Rough figures, taken from calculations and perturbed at random

crystal; symmetry; case; method; remark; (2−/4−) transition level above the valence band [eV]
o-hafnium(IV) oxide; Pca21; oxygen–oxygen defect pair (O_i–O_i); approximate DFT-HSE06; O_i–O_i(-4) may not be converged; 2.2